Wherever a method is named below, the value is a machine-learned estimate of what it would give, not a calculation or measurement. Some random noise has been added.

Applied to one Sc atom in an interstitial position at the interface of Si(110) with an overlayer of TaRh3 (remark: an idealized interface), estimated r2SCAN gives the segregation energy (energy change on moving the dopant from inside the semiconductor to its most stable interface site) as about -2.91 eV.
The short answer is that the estimated r2SCAN dopant segregation energy for a single Ni interstitial at the Ge(001) face beneath a layer of VB (relaxed from COD 2107291) (remark: an idealized interface) is -1.7 eV.
The entry for one Fe atom in an interstitial position where Co meets SiGe(110) (remark: an idealized interface) records the estimated r2SCAN segregation energy (best interface site versus semiconductor bulk, negative values favour pile-up) as -2.62 eV.
This section concerns an extra B atom between lattice sites sitting between the Ni3Sb film and the Si(001) surface (remark: an idealized interface), whose solute segregation energy (energy with the dopant at its preferred interface site less that with it in the semiconductor) in estimated r2SCAN is -3.5 eV.
According to estimated r2SCAN, the interfacial segregation energy (energy at the preferred interface site, taking the semiconductor interior as zero) for the TaB/Si(110) interface with an extra Co atom between lattice sites (remark: an idealized interface) equals -2.0 eV.
Note that the estimated r2SCAN interfacial segregation energy for substitutional Ga at an interface site in the FeGe/Ge(110) stack (remark: an idealized interface) is -0.3 eV.
When a single Cu interstitial located at the Ge(111)/Zr2Si (relaxed from COD 2310931) boundary (remark: an idealized interface) is treated with estimated r2SCAN, the minimum segregation energy (interface minus semiconductor interior, at the most favourable site) is -2.4 eV.
Applied to the Se_Si substitutional defect at the interface between PtZn (relaxed from COD 1522602) and SiGe(110) (remark: an idealized interface), estimated r2SCAN gives the energy of segregation (dopant at the optimal interface site minus dopant in the semiconductor) as about -1.38 eV.
For Si on a host lattice site at the HfGe/Ge(110) interface (remark: an idealized interface), the segregation energy expected from estimated r2SCAN is 0.08 eV.
The estimated r2SCAN value of the energy of segregation (dopant at the optimal interface site minus dopant in the semiconductor) for the Na interstitial at the plane of contact between Mo2B (relaxed from COD 1511240) and Si(001) (remark: an idealized interface) is about -1.49 eV.
For N occupying one Ge site located at the Ge(001)/amorphous HfO2 boundary (remark: an idealized interface; a learned potential made the glass), the segregation energy (negative when the best interface site is more stable than a site inside the semiconductor) expected from estimated r2SCAN is -1.38 eV.
The estimated r2SCAN data give the interface segregation energy (lowest-energy interface site minus semiconductor bulk site) for S at an interstitial site at the Mo3Ge/Ge(110) interface (remark: an idealized interface) as -1.9 eV.
The estimated r2SCAN functional places the segregation energy for Pb on Si(001) with the N interstitial at the interface (remark: an idealized interface) at about -1.73 eV.
For a substitutional Sn atom at an interface site in the V3Pd/Ge(110) stack (remark: an idealized interface), the energy of segregation (dopant at the optimal interface site minus dopant in the semiconductor) expected from estimated r2SCAN is -0.1 eV.
Going by estimated r2SCAN, the best-site segregation energy for the Na_i defect at the interface that SiGe(110) forms with AuCu (remark: an idealized interface) should be -1.07 eV.
For the best-site segregation energy for an interface between MoAl5 (relaxed from COD 1522874) and Si(111) containing Ga at a site normally held by Si (remark: an idealized interface), the estimated r2SCAN value is -0.9 eV.
